Compound & Space group & Theory & Result \\
\hline
aluminum (110) (Fm-3m)/magnesium (10-11) (P63/mmc) & - & ML-r2SCAN+rVV10 & contact potential difference Φ(Al) − Φ(Mg) 0.40 eV \\
Ag6Mg5Rh6VY2 & P4/mmm & ML-r2SCAN & product of resistivity and electron mean free path along the most favourable axis 17.5 ×10⁻¹⁶ Ω m² \\
Cs2F5NaOTi & I4mm & ML-r2SCAN shifted to the HSE06 gap & index of refraction along c at a wavelength of 589 nm 1.66 \\
La24O60Ti11Zr & Pm & ML-HSE06 & reflectance in the transparent region below the gap 0.119 \\
Y3Mg3Rh2Zn & P-62m & ML-r2SCAN & Drude plasma energy (maximum over directions) 4.48 eV \\
Zn2I5F & C2 & ML-HSEsol & estimated direct band gap 2.62 eV \\
AlCa2Mg & Fm-3m & ML-r2SCAN+rVV10 & crystal binding energy relative to isolated atoms 2.64 eV per atom \\
Zr8Ga & I4/mmm & ML-r2SCAN & R at λ = 650 nm 61.5 % \\
P2Pd4Zr & P42/mnm & ML-r2SCAN & lowest of the three principal unscreened plasma energies 3.37 eV \\
Cd2BiAlSe5 & Cmc21 & ML-r2SCAN & estimated SOC-corrected band gap 1.31 eV \\
La3Mn4In4BiS16 & I4/mmm & ML-HSE06 & estimated direct band gap 1.85 eV \\
ordered CuGa0.5Al0.5 & Cmcm & ML-r2SCAN & interband part of Im ε(ω) at a photon energy of 0.75 eV 38.6 \\